These calculated values have been blurred a little, so none is exact

| Compound | Symmetry | Case | Method | Remark | Result |
|---|---|---|---|---|---|
| C | Fd-3m | nearest-neighbour configuration of substitutional Be on the C site and Mg substituting for C | approximate HSE06 | - | fixed-charge binding energy (q = +1) 5.24 eV |
| hexagonal La2O3 | - | Zr substituting for La as a nearest neighbour of a single Y atom replacing La | approximate HSE06 | a level of Zr_La(0) may be missing | neutral-state association energy -0.36 eV |
| 2H-MoS2 | P63/mmc | P on S's site next to Se on S's site | approximate HSE06 | P_S–Se_S(-1) has its parts in two layers | binding energy for all-neutral constituents -0.09 eV |
| 4H-SiC | - | nearest-neighbour pair of the F interstitial and Ga on the Si sublattice | approximate HSE06 | - | energy lowering upon pairing, Ga_Si(-1) + F_i(-1) → Ga_Si–F_i(-2) -0.55 eV |
| cubic InP | F-43m | complex of the Zn_In substitutional defect and the Sn-on-In substitution at nearest-neighbour separation | approximate HSE06 | - | pair binding energy at total charge 0 -0.11 eV |
| α-Al2O3 | - | single Ca atom replacing Al immediately neighbouring one C atom in place of a host Al atom | approximate HSE06 | - | binding energy (positive if they attract) (C_Al(-1) + Ca_Al(-1) → C_Al–Ca_Al(-2)) 0.24 eV |
| monoclinic HfO2 | P21/c | fluorine atom occupying an oxygen site next to a Ti_Hf substitution | approximate HSE06 | - | stabilization energy of the pair in F_O(+1) + Ti_Hf(0) → F_O–Ti_Hf(+1) -0.27 eV |
| wurtzite GaN | - | Li on Ga's site next to interstitial Be | approximate HSE06 | Li_Ga–Be_i(0) can rearrange into a lower defect; Li_Ga–Be_i(0) is lower with its parts further apart; Li_Ga–Be_i can rearrange into a lower defect | binding energy, neutral complex from neutral partners 8.68 eV |